ML estimates for known or invented materials:

| Compound | Symmetry | System | Theory | Remark | Defect formation energy of the 0 charge state for EF at the valence band edge [eV] |
|---|---|---|---|---|---|
| As1 Ga4 P3 | #215 | N_{P} defect, at the defect's most favorable μ limit | ML-r2SCAN+rVV10 with HSE06 band edges | further charges may be stable | 1.4 |
| Ca5 O11 Si3 | #2 | O_{i} defect, at the defect's most favorable μ limit | ML-r2SCAN with HSE06 band edges | further charges may be stable | 2.1 |
| Y3RuO6 (yttrium ruthenium oxide) | #148 | Ru_{Y} defect, at the defect's most favorable μ limit | ML-r2SCAN with HSE06 band edges | further charges may be stable | 2.1 |
| As4 Be1 Si2 Zn1 | #82 | Li_{Zn} defect, at the defect's most favorable μ limit | ML-r2SCAN with HSE06 band edges | further charges may be stable | 1.1 |
| CdZn4Te4Se | Imm2 | N on Te's site, in the growth that favours it most | ML-r2SCAN+rVV10 with HSE06 band edges | further charges may be stable | 2.8 |
| Mg2NbN3 (magnesium niobium nitride) | #15 | O_{N} defect, at the defect's most favorable μ limit | ML-r2SCAN with HSE06 band edges | further charges may be stable | 1.3 |
| Cd4Te3O | Pmm2 | O on Te's site, in the growth that favours it most | ML-r2SCAN+rVV10 with HSE06 band edges | further charges may be stable | 0.9 |
| LaMgInSe3 (lanthanum magnesium indium selenide) | #63 | Br_{Se} defect, at the defect's most favorable μ limit | ML-r2SCAN with HSE06 band edges | further charges may be stable | 1.5 |
| Dy3Cu6Se2S6NO22 | C2/c | Se on O's site, in the growth that favours it most | ML-r2SCAN with HSE06 band edges | further charges may be stable | 1.8 |
| Al3 B1 P4 | #215 | P_{B} defect, at the defect's most favorable μ limit | ML-r2SCAN with HSE06 band edges | further charges may be stable | 1.8 |
| yttrium fluoroselenide | #194 | Se_{F} defect, at the defect's most favorable μ limit | ML-r2SCAN with HSE06 band edges | further charges may be stable | 2.5 |
| strontium yttrium oxide | #227 | Mg_{Y} defect, at the defect's most favorable μ limit | ML-r2SCAN with HSE06 band edges | further charges may be stable | 2.2 |
| F1 Sc1 Se1 | #11 | Sc_{i} defect, at the defect's most favorable μ limit | ML-r2SCAN with HSE06 band edges | further charges may be stable | 3.1 |
| Br7 Nb3 S1 | #156 | Se_{Br} defect, at the defect's most favorable μ limit | ML-r2SCAN+rVV10 with HSE06 band edges | further charges may be stable | 0.5 |
| HgCd3Se4 | Pmn21 | Sm on Hg's site, in the growth that favours it most | ML-r2SCAN+rVV10 with HSE06 band edges | further charges may be stable | 1.3 |
| ZnCd3Se4 (zinc cadmium selenide) | #31 | Dy_{Cd} defect, at the defect's most favorable μ limit | ML-r2SCAN+rVV10 with HSE06 band edges | further charges may be stable | 1.3 |
| AgCd2AlTe4 (silver cadmium aluminum telluride) | #121 | Va_{Ag} defect, at the defect's most favorable μ limit | ML-r2SCAN+rVV10 with HSE06 band edges | further charges may be stable | 0.9 |
| Bi1 Br1 O2 Sr1 | #63 | Tm_{Bi} defect, at the defect's most favorable μ limit | ML-r2SCAN with HSE06 band edges | further charges may be stable | 0.8 |
| BaSrS2 (barium strontium sulfide) | #129 | Tb_{Ba} defect, at the defect's most favorable μ limit | ML-r2SCAN+rVV10 with HSE06 band edges | further charges may be stable | 0.7 |
| Be2 Mg3 S2 Se4 Sr1 | #115 | Mg_{Be} defect, at the defect's most favorable μ limit | ML-r2SCAN+rVV10 with HSE06 band edges | further charges may be stable | 0.0 |
| Ta4Co5As5 (tantalum cobalt arsenide) | #82 | C_{As} defect, at the defect's most favorable μ limit | ML-r2SCAN with HSE06 band edges | further charges may be stable | 4.3 |
| Nd4Hf3O12 (neodymium hafnium oxide) | #2 | Nd_{Hf} defect, at the defect's most favorable μ limit | ML-r2SCAN with HSE06 band edges | further charges may be stable | 1.6 |
| Ba2MgUO6 (barium magnesium uranium oxide) | #14 | Va_{Ba} defect, at the defect's most favorable μ limit | ML-r2SCAN with HSE06 band edges | further charges may be stable | 4.2 |
| YAgSnTe3 | P21/m | In on Sn's site, in the growth that favours it most | ML-r2SCAN+rVV10 with HSE06 band edges | further charges may be stable | 0.6 |